compound & space group & method & result \\
\hline
C14H15N5S & P-1 & ML-r2SCAN meta-GGA & r2SCAN electronic dielectric constant 3.1 \\
F$_3$FeTl & Cmmm & ML-r2SCAN+U and HSE06 & electronic dielectric constant 3.1 \\